Estimates, from a fitted model

# ML-estimated static dielectric constant; ML-estimated band gap [eV]; ML-estimated thermal conductivity κ [W/(m K)]; ML-estimated modulus of rigidity [GPa]; ML-estimated highest optical mode frequency [THz]
Fe$_{6}$O$_{5}$S$_{4}$Sr$_{2}$ = 13.0 1.0 3.4 31.4 18.6
B$_{2}$CsO$_{6}$Sb = 7.4 4.3 3.3 35.3 39.7
CoMnO$_{6}$Sb$_{2}$ (P2$_{1}$/c) = 14.5 2.0 3.4 58 21.0
ErGaO$_{3}$ = 13.1 4.9 7.0 85 20.8
GeNiSe$_{2}$ = 15.8 0.9 4.1 24.6 8.54
PbTi$_{0.61}$Sn$_{0.39}$O$_{3}$ = 679 3.4 2.0 49.5 22.0
B$_{2}$Gd$_{2}$O$_{30}$Sr$_{9}$V$_{6}$ = 11.3 3.4 1.8 39.0 32.6
B$_{3}$GdO$_{10}$Sr$_{4}$ = 10.7 5.8 1.5 40.1 38.0
CrCsNaO$_{4}$ = 7.1 2.7 1.4 13.7 28.0
K$_{10}$O$_{13}$Si$_{4}$ = 6.9 5.6 1.8 20.2 28.3
ErSiTe$_{5}$Tl = 22.6 0.8 0.52 13.4 11.0
GeMg$_{4}$N$_{4}$ = 10.7 3.3 6.7 76 23.4
PrY2BrO4 = 14.1 4.9 2.9 41.9 17.9
RbTa0.67Nb0.33O3 = 259 3.4 3.4 65 21.6
HoInO$_{3}$ = 12.3 3.7 10 65 18.7
Ge$_{2}$MgOSe$_{6}$Sr$_{2}$ = 9.8 2.6 0.8 19.4 18.0
BiHSeO₅ (P2₁/c) = 18.3 3.6 1.2 25.4 49.9
Ba$_{2}$Ho$_{0.3}$Gd$_{0.7}$NbCe$_{0.018}$O$_{6.04}$ (Fm-3m) = 42.9 4.0 2.3 71 23.4
O$_{6}$PrSbTi = 21.7 3.3 3.7 63 22.9
KHo(TeO4)2 = 11.7 3.2 2.8 40.1 24.5
Cr$_{2}$MnTe$_{4}$ = 16.4 0.41 1.6 24.4 7.00
LaO$_{12}$Sb$_{3}$Sr$_{3}$ = 14.8 4.3 1.8 68 23.0
Ga2InAs3 = 13.7 1.0 9 38.3 7.83
BaF$_{12}$V$_{2}$ = 6.2 3.8 1.2 12.7 24.1
Ca$_{3}$H$_{2}$O$_{13}$Pr$_{6}$ = 24.2 4.5 1.7 55 34.2
Al$_{0.95}$Ga$_{0.05}$N = 9.1 5.9 43 128 23.3
Ni4LaB3O10 (Cm) = 9.9 3.7 4.1 66 38.2
Bi$_{2}$O$_{7}$Pb$_{2}$ = 35.9 1.8 1.7 55 19.0
BiO$_{6}$TiV = 53 2.4 1.8 46.8 27.7
EuO$_{6}$PTa = 19.0 2.7 2.8 54 33.4
Cl$_{6}$MoNOV = 5.5 1.7 1.0 6.8 34.6
GeO = 14.2 2.0 6.4 32.5 17.1